Values estimated by a neural network for materials that may not exist.

Rb3LiMnCl6 (R-3c, #167) by ML-r2SCAN+U+rVV10 -> vibrational free energy at 298 K -40 meV per atom
Mg8B5As10Br (Imma, #74) by ML-r2SCAN -> vibrational free energy at 298 K 7 meV per atom
Ba10Li7Sc7CdTe26 (P21/m, #11) by ML-r2SCAN+rVV10 -> vibrational free energy at 298 K -52 meV per atom
BaSiSe3 (P4/mmm, #123) by ML-r2SCAN+rVV10 -> vibrational free energy at 298 K -37 meV per atom
stannite Ag2CdSnS4 by ML-r2SCAN -> vibrational free energy at 298 K -38 meV per atom
Sb6H8CdCl2N2 (P21/m, #11) by ML-r2SCAN+rVV10 -> vibrational free energy at 298 K 93 meV per atom
RbLiZrS3 (I41/amd, #141) by ML-r2SCAN -> vibrational free energy at 298 K -12 meV per atom
Na4Sc3AlS8 (R-3m, #166) by ML-r2SCAN -> vibrational free energy at 298 K -1 meV per atom
K2Ta4O11 (R-3c, #167) by ML-r2SCAN -> vibrational free energy at 298 K 37 meV per atom
NdZrPO2 (Cmcm, #63) by ML-r2SCAN -> vibrational free energy at 298 K 19 meV per atom
BaLi15Ti3Cu2Bi2P9 (P-1, #2) by ML-r2SCAN -> vibrational free energy at 298 K 9 meV per atom
La2MnZnAs2O2 (P-4m2, #115) by ML-r2SCAN -> vibrational free energy at 298 K -12 meV per atom
La7AlSb8 (F-43m, #216) by ML-r2SCAN -> vibrational free energy at 298 K -56 meV per atom
Ba3CaPtO6 (R-3c, #167) by ML-r2SCAN -> vibrational free energy at 298 K 13 meV per atom
Sc21Al7Ga2P30 (F-43m, #216) by ML-r2SCAN -> vibrational free energy at 298 K 13 meV per atom
Cu2BeGeS4 (I-42m, #121) by ML-r2SCAN -> vibrational free energy at 298 K 9 meV per atom